Estimated by a model fitted to DFT

{"compound": "NbAs(103) [I4₁md]/HfS₃(001) [P2₁/m]", "method": "ML-predicted r²SCAN+rVV10", "remark": "this method failed a lab check: work of separation", "ideal work of separation (W_sep) [J/m^2]": 0.67}
{"compound": "Ag(100) [Fm3̄m]/InGaZnO₄(112̄0) [R3m]", "method": "ML-predicted r²SCAN+rVV10", "remark": "this method failed a lab check: work of separation", "ideal work of separation (W_sep) [J/m^2]": 1.19}
{"compound": "Pmmn Ag3Sn(100) on P-4m2 AlInAs2(100) [zincblende (110)]", "method": "ML-predicted r²SCAN+rVV10", "remark": "this method failed a lab check: work of separation", "ideal work of separation (W_sep) [J/m^2]": 1.01}
{"compound": "Sn(101) [I4₁/amd]/ZrN(100) [Fm3̄m]", "method": "ML-predicted r²SCAN+rVV10", "ideal work of separation (W_sep) [J/m^2]": 1.39}
{"compound": "MoB(001) [I4₁/amd]/TaSe₃(101̄) [P2₁/m]", "method": "ML-predicted r²SCAN+rVV10", "ideal work of separation (W_sep) [J/m^2]": 0.92}
{"compound": "Cu₃VS₄(110) [P4̄3m]/InAs(110) [F4̄3m]", "method": "ML-predicted r²SCAN+rVV10", "ideal work of separation (W_sep) [J/m^2]": 0.74}
{"compound": "Co₂MnSi(111) [Fm3̄m]/Bi₄O₇(010) [P1̄]", "method": "ML-predicted r²SCAN+rVV10", "remark": "this method failed a lab check: work of separation", "ideal work of separation (W_sep) [J/m^2]": 2.59}
{"compound": "Cu(001) on ZnF2(100) (rutile structure)", "method": "ML-predicted r²SCAN+rVV10", "remark": "this method has passed no lab check, and failed one on pairs that react", "separation work [J/m^2]": 0.57}
{"compound": "LaS(100) [Fm3̄m]/CaSe(100) [Fm3̄m]", "method": "ML-predicted r²SCAN+rVV10", "remark": "this method failed a lab check: work of separation", "ideal work of separation (W_sep) [J/m^2]": 1.31}
{"compound": "RhSi(111) [P2₁3]/SrPd₂(111) [Fd3̄m]", "method": "ML-predicted r²SCAN+rVV10", "ideal work of separation (W_sep) [J/m^2]": 2.78}
{"compound": "Ag(111) on a CaWO₄(112) substrate", "method": "ML-predicted r²SCAN+rVV10", "remark": "this method failed a lab check: a work of adhesion's change between two substrates", "separation work [J/m^2]": 0.58}
{"compound": "SrTl(111) [Pm3̄m]/PdGa(100) [P2₁3]", "method": "ML-predicted r²SCAN+rVV10", "ideal work of separation (W_sep) [J/m^2]": 1.74}